trigonal Ge3N5Sc (P3m1); ML-r²SCAN+D4; bulk modulus 145 GPa
tetragonal Ga3LaPd (I4mm); ML-r2SCAN; bulk modulus 92 GPa
trigonal O8P2SbTl (P-3); ML-r²SCAN+rVV10; bulk modulus 39.8 GPa
triclinic Al4Cr6O41Si12V2 (P1); ML-r²SCAN+U; bulk modulus 120 GPa